Estimated by a model fitted to DFT

LaMg(100) on Ga2AsP(001) [zincblende (100)]; surrogate r²SCAN+rVV10 (remark: this method failed a lab check: work of separation); work of separation: 2.5 J/m²
MgBr2(0001) on YOF(0001); surrogate r²SCAN+rVV10; work of separation: 0.3 J/m²
Rh2S3(010) on InGaSb2(100) [zincblende (110)]; surrogate r²SCAN+rVV10; work of separation: 1.4 J/m²
MgF2(100) (rutile type) covered by K(110); surrogate r²SCAN+rVV10 (remark: this method failed a lab check: a work of adhesion's change between two substrates); work of separation: 0.4 J/m²